Estimates from a network trained on simulations for known or invented materials (not calculations):

Crystal  Symmetry  Theory  Result
Sc3Nb2Mn3  Immm  ML-DFT (r2SCAN)  Young's modulus (Y) 97 GPa
Sr2Ga2Sb4O15  P-31m  ML-DFT (r2SCAN)  F_vib(200 K) 58.7 meV/atom